Machine-learning estimates, not calculations

crystal & theory & work of separation [J/m²] \\
\hline
cubic NiAl (110) grown on tetragonal MnAl (001) & ML-predicted r2SCAN+rVV10 & 3.44 \\
cubic K$_2$O (111) grown on TiO$_2$ (100) [P4$_2$/mnm] & ML-predicted r2SCAN+rVV10 & 0.54 \\